Approximate values from a learned model for real and hypothetical materials.

We ran ML-r²SCAN on Fe3Ge in contact with InAs(100) and found that its energy per unit interface area is 1.85 J m-2.